Estimates, from a fitted model

For each compound: ML-estimated Debye characteristic temperature [K]; ML-estimated thermal conductivity k [W/(m K)]; ML-estimated coefficient of linear thermal expansion [10⁻⁶/K]; ML-estimated hardness [gigapascals]
ZrCoGe: 407, 7.1, 10.3, 9.0
EuIn: 172, 13.6, 21.0, 0.96
Mn0.63Sn0.37TiO3: 481, 1.88, 8.0, 6.3
HfCo2Ge2: 367, 24.9, 10.4, 6.7
Ca3.51Sm0.49Tl3: 178, 21.4, 22.1, 1.05
YNiPO: 373, 7.9, 12.1, 6.9
La3Si0.4Al10.6: 398, 19.3, 13.9, 4.16
In2NdNi (#63): 244, 16.3, 15.0, 3.43
NdAgBi2 (#129): 184, 25.2, 16.2, 1.34
FePt2B2C: 360, 11.1, 8.7, 10.0
Sr2MgSi2ClO7: 465, 1.86, 11.9, 5.2
CaH4C5N2S5: 248, 1.94, 22.6, 1.80
ErZrMo: 203, 14.2, 7.5, 2.70
Ho2Ni12Si7: 438, 12.3, 11.6, 9.0
Nd0.1Sm0.9Al1.05Ge0.96: 383, 2.20, 13.0, 4.05
CuF: 233, 2.26, 10.0, 1.28
CaCu2P2: 357, 18.6, 15.7, 3.98
Pd17O18: 315, 22.5, 5.8, 5.6
Ce5AgPb3: 146, 0.88, 14.8, 2.19
Zr4.47Ru0.53Ge3: 367, 8.4, 9.7, 9.4
Ga6Si2Ag2SnSe15: 217, 0.68, 9.4, 3.38
Ca2MnSiC: 430, 3.25, 12.5, 6.1
TaSnRu: 261, 7.7, 7.0, 5.6
Mg5As3O12F: 561, 3.47, 9.8, 6.4